Surrogate-model predictions

ML-predicted HSE06 gives substitutional Ba on the Zr sublattice paired with a Sc atom occupying a Zr site in monoclinic ZrO2 (P21/c) (remark: shallow levels aren't counted) a transition level above valence band (0/-1) of 0.91 eV.
ML-HSE06 predicts that the first-neighbour pair formed by one Ba atom in place of a host Hf atom and Co at an interstitial site in monoclinic HfO2 (remark: shallow levels aren't counted) has a transition level above valence band (+1/0) of 1.85 eV.